Surrogate-model predictions

Within ML-HSE06, Fe on Al's site next to Ga on O's site in α-Al2O3 (R-3c) is found to have a binding energy (positive if they attract) (Fe_Al(0) + Ga_O(+3) → Fe_Al–Ga_O(+3)) of 1.23 eV.
The Ta_Hf–Si_O center in monoclinic HfO2 was studied in surrogate HSE06 (remark: shallow levels aren't counted), where its transition level above valence band (-2/-3) equals 5.53 eV.
Be on C's site next to Ge on Si's site in 4H-SiC (P63mc) was studied in ML-predicted HSE06, where its binding energy (positive if they attract) (Be_C(-1) + Ge_Si(0) → Be_C–Ge_Si(-1)) equals 0.31 eV.